Estimated by a model fitted to DFT

According to ML-predicted r2SCAN+rVV10, Ce(111) on BaWO4(101) (scheelite structure) (remark: this method failed a lab check: a work of adhesion's change between two substrates) has a work of separation (WoS) of 0.8 J/m^2.
According to ML-predicted r2SCAN+rVV10, cubic CoGa(111) on top of trigonal La<sub>2</sub>O<sub>3</sub>(0001) (remark: this method failed a lab check: work of separation) has a work of interfacial separation of 2.1 J/m^2.
At the ML-predicted r2SCAN+rVV10 level, face-centered cubic Pd(111) on top of cubic InAs(110) (remark: this method failed a lab check: work of separation) shows a work of interfacial separation of 2.3 J/m^2.
At the ML-predicted r2SCAN+rVV10 level, tetragonal Ti<sub>2</sub>N(110) on top of CsCl-type VTc(100) shows a work of interfacial separation of 5.9 J/m^2.
At the ML-predicted r2SCAN+rVV10 level, hexagonal Ru<sub>2</sub>B<sub>3</sub>(10-12) on top of hexagonal Hf(10-10) shows a work of interfacial separation of 5.4 J/m^2.
According to ML-predicted r2SCAN+rVV10, Cmcm Sr2Ta2O7(010) on P4/nmm SnO(001) has a work of interfacial separation of 0.3 J/m^2.
According to ML-predicted r2SCAN+rVV10, tetragonal Co<sub>2</sub>B(110) on top of face-centered cubic Pt(111) has a work of interfacial separation of 4.7 J/m^2.
At the ML-predicted r2SCAN+rVV10 level, Cmmm Nb5B6(010) on I41/amd LuVO4(110) (remark: this method failed a lab check: work of separation) shows a work of interfacial separation of 2.2 J/m^2.